Compound	Space group	System	Method	Remark	Result
Ga4FeB2Au2	P-1, triclinic	-	ML-r2SCAN meta-GGA	-	average linear thermal expansion coefficient at 300 K 13.7 ×10⁻⁶ K⁻¹
La2In3Mg2	Cmcm	-	ML-r2SCAN meta-GGA	-	formation enthalpy -0.53 eV per atom
amorphous Ta0.76Hf0.24Ox	-	-	ML-r²SCAN+rVV10	a learned potential made the glass	density 7.95 g/cm3
CdAl10O16	R3m, rhombohedral	-	ML-r2SCAN meta-GGA	-	average linear thermal expansion coefficient at 300 K 5.1 ×10⁻⁶ K⁻¹
junction between LaAl0.25Y0.75O3 and CaZr0.5Ti0.5O3 on Ba0.5Sr0.5ZrO3(001)	-	-	an ML model of a dielectric-dependent hybrid + SOC	this method failed a lab check	conduction band offset ΔEc (positive if lower in the first layer) -2.32 eV
SrSn(PO4)2	C2/c, monoclinic	C_{O} defect	ML-HSE06 hybrid DFT	further charges may be stable	acceptor ionization energy (-/0) 3.58 eV
(301) LiY2Rh2 surface	P4/mbm, tetragonal	-	ML-r2SCAN meta-GGA	-	work function Φ 3.13 eV
LaAuS2	Pbcm, orthorhombic	V_{La} defect, in the growth environment that most promotes this defect	ML-r²SCAN with HSE06 band edges	further charges may be stable	defect formation enthalpy with the Fermi energy at midgap 1.27 eV
junction between AlAsP (62.5% P) and GaAsP (62.5% P) on In0.4375Al0.5625As0.4375P0.5625(001)	-	-	ML-HSE06 + SOC	this method failed a lab check	valence band offset ΔEv (positive if lower in the second layer) -0.58 eV
tetragonal BaMoO4(101) on top of rhombohedral MoS2(0001)	-	-	ML-r²SCAN+rVV10	this method failed a lab check	work of separation per unit area 0.28 J/m²
amorphous Se0.67Nb0.17Cu0.16	-	-	ML-r²SCAN+rVV10	a learned potential made the glass	formation energy per atom -0.40 eV per atom
Mg3Te4	C2/m, monoclinic	-	ML-r2SCAN meta-GGA	-	estimated energy gap 0.91 eV